# A fitted model's guesses for materials that may not exist (not calculations)

Compound & Space group & Theory & Remark & Result \\
\hline
NbGaSi(010) & Cmcm, no. 63 & ML-DFT-r2SCAN & - & E_ads(H) from r2SCAN -0.07 eV \\
Zr3Ti2GeO12 & I41/acd & ML-DFT-r2SCAN & without LO-TO splitting & highest Γ-point phonon frequency 837 1/cm \\
NaMnSb & P4/nmm, no. 129 & ML-DFT-HSE06 & - & electronic contribution to the dielectric constant 8.6 \\
a-Al0.42La0.31Ta0.27Ox & - & ML-DFT-r2SCAN & a learned potential made the glass & dielectric constant κ (static) 16.5 \\
Sc3SiN2 & P6_3/mmc, no. 194 & ML-r2SCAN+rVV10 & - & incompressibility 159 GPa \\
YMgCo2 & P2/m & ML-DFT-r2SCAN & - & shear modulus 37.6 GPa \\
LaAcO2S & P3m1, no. 156 & ML-TASK & - & predicted energy band gap 4.53 eV \\
CuBSe2(110) [I-42d] on top of CuInO2(11-20) [R-3m] & - & ML-r2SCAN+rVV10 with HSE06 band edges & - & valence band offset Ev(CuBSe2) − Ev(CuInO2) 0.50 eV \\